| Crystal | Symmetry | Functional | Remark | Estimated bandgap volume deformation potential α_V [eV] |
|---|---|---|---|---|
| HgGa4MgSe2S12 | Pna2_1, #33 | ML-r2SCAN | - | -0.09 |
| Bi2Zn3Sc4O12 | P321, #150 | ML-r2SCAN | - | 0.37 |
| PaTcTe6S4O28 | P1, #1 | ML-r²SCAN+rVV10 | - | 0.09 |
| AlTaS3 | Pc | ML-r²SCAN+U | - | 0.76 |
| NaDySe2 | R-3m | ML-r²SCAN+rVV10 | 4f levels left out | 2.70 |
| GaBiF6 | R-3, #148 | ML-r2SCAN | - | -0.62 |
| SbZrO3F | P2_1/c, #14 | ML-r2SCAN | - | 2.13 |
| YAgS2 | P21/c | ML-r2SCAN | - | -0.25 |
| MnGaNF6 | P312 | ML-r²SCAN+U | - | 1.99 |
| Bi6ZnO20As4 | P1, #1 | ML-r2SCAN | - | -1.31 |
| RbHB2P2O9 | P2_1/c, #14 | ML-r2SCAN | - | -4.70 |
| C14H30ZnN2O16 | P-1 | ML-r²SCAN+U+rVV10 | - | 1.20 |